Task: estimate the ML-r²SCAN+rVV10 shifted to the HSE06 gap result for hexagonal CsGdTeS (P63mc, no. 186).
Answer: ideal solar cell efficiency for a 0.5 μm thick absorber with direct absorption only 11.1 %

Task: estimate the ML-r²SCAN+U+rVV10 shifted to the HSE06 gap result for tetragonal BaSnCl4 (I41/amd, no. 141).
Answer: ideal solar cell efficiency for a 0.5 μm thick absorber with direct absorption only 0.0 %

Task: estimate the ML-r²SCAN shifted to the HSE06 gap result for TlAg(SiO3)2 (R-3).
Answer: ideal solar cell efficiency for a 0.5 μm thick absorber with direct absorption only 6.7 %

Task: estimate the ML-r²SCAN+rVV10 shifted to the HSE06 gap result for Cd2BeTe3 (P61).
Answer: ideal solar cell efficiency for a 0.5 μm thick absorber with direct absorption only 14.9 %

Q: What does ML-r²SCAN shifted to the HSE06 gap + spin-orbit coupling give for Ba2Ca2BiPO (I4mm)?
A: The ideal solar cell efficiency for a 0.5 μm thick absorber with direct absorption only is 18.9 %.

Task: estimate the ML-r²SCAN shifted to the HSE06 gap result for triclinic MnCu2As2S6 (P-1, no. 2).
Answer: ideal solar cell efficiency for a 0.5 μm thick absorber with direct absorption only 19.6 %

Task: estimate the ML-r²SCAN+rVV10 shifted to the HSE06 gap result for P6H11NO (C2/c).
Answer: ideal solar cell efficiency for a 0.5 μm thick absorber with direct absorption only 0.3 %

Q: What does ML-r²SCAN+rVV10 shifted to the HSE06 gap give for triclinic O22H20Ni2F8N4 (P-1, no. 2)?
A: The ideal solar cell efficiency for a 0.5 μm thick absorber with direct absorption only is 0.0 %.

Q: What does ML-r²SCAN+U shifted to the HSE06 gap give for monoclinic Sr3Ti3V7Cr2SnO29 (Cc, no. 9)?
A: The ideal solar cell efficiency for a 0.5 μm thick absorber with direct absorption only is 18.6 %.

Q: What does ML-r²SCAN shifted to the HSE06 gap give for rhombohedral CsNi2Se3 (R-3m, no. 166)?
A: The ideal solar cell efficiency for a 0.5 μm thick absorber with direct absorption only is 30.1 %.

Task: estimate the ML-r²SCAN+rVV10 shifted to the HSE06 gap result for BiSb3S6 (Cm).
Answer: ideal solar cell efficiency for a 0.5 μm thick absorber with direct absorption only 24.7 %

Task: estimate the ML-r²SCAN+U shifted to the HSE06 gap result for tetragonal Ba8Cr3RuO16 (I422, no. 97).
Answer: ideal solar cell efficiency for a 0.5 μm thick absorber with direct absorption only 18.5 %

Task: estimate the ML-r²SCAN shifted to the HSE06 gap result for tetragonal RbCO (I4/mmm, no. 139).
Answer: ideal solar cell efficiency for a 0.5 μm thick absorber with direct absorption only 0.0 %

Q: What does ML-r²SCAN+rVV10 shifted to the HSE06 gap give for orthorhombic SrGeSeSCl2 (Immm, no. 71)?
A: The ideal solar cell efficiency for a 0.5 μm thick absorber with direct absorption only is 3.1 %.

Task: estimate the ML-r²SCAN+rVV10 shifted to the HSE06 gap result for monoclinic KCu2Cl5 (C2/c, no. 15).
Answer: ideal solar cell efficiency for a 0.5 μm thick absorber with direct absorption only 9.5 %

Task: estimate the ML-r²SCAN+U shifted to the HSE06 gap result for cubic Cs6NaSc3Ag2F18 (Fm-3m, no. 225).
Answer: ideal solar cell efficiency for a 0.5 μm thick absorber with direct absorption only 0.0 %